# Predictions of a model fitted to DFT

With ML-r²SCAN+rVV10 shifted to the HSE06 gap, we obtain for C₁₂H₁₀CuP₁₂ in P1̄ a limiting efficiency of a 0.5-micrometre-thick solar cell based on the direct absorption spectrum of 16.9 %.